Estimated by a model fitted to DFT

Calculations on Al on Hf's site next to Sr on Hf's site in polar orthorhombic HfO2 with estimated HSE06 yield a complex binding energy with E_F at the conduction band's bottom of 0.11 eV.

Calculations on the Ga_C-Ge_Si pair in 4H-SiC (P63mc) with ML-estimated HSE06 yield a binding energy for Ga_C(-1) + Ge_Si(0) → Ga_C–Ge_Si(-1) of -0.07 eV.